Estimates, from a fitted model

For each compound: ML-estimated bulk modulus K [GPa]; ML-estimated Debye temperature [K]; ML-estimated hardness [gigapascals]
SnPdTi: 118 338 5.1
V$_{2}$YbKO$_{7}$: 62 349 5.3
Be2EuP2: 71 441 7.3
LuSrB$_{2}$ (Fm$\bar{3}$m, No. 225): 66 317 6.5
CaS$_{5}$ (P6/mmm, No. 191): 25.8 262 1.38
TaLaF$_{3}$: 94 267 6.0
Gd$_{0.9}$Ca$_{0.1}$: 31.5 165 0.73
Rh$_{0.94}$Cu$_{0.06}$I$_{3}$: 19.2 130 1.43
Ta$_{2}$Cu$_{4}$O$_{9}$: 114 369 7.4
VGe: 146 480 7.2
thulium monophosphide (TmP): 99 345 6.8
Pb$_{2.94}$Zr$_{0.06}$MoNbO$_{8.5}$: 55 250 2.96
Sn0.4C0.6: 154 482 15.5
Cu$_{2}$Cd$_{3}$S$_{5}$: 66 236 1.54
Nb$_{3}$P$_{7}$: 167 568 11.0
CeSb$_{12}$Mo$_{4}$: 95 268 4.24